ML-r²SCAN predicts that La3YV4O16 (C222) has a first-moment Debye temperature of 716 K.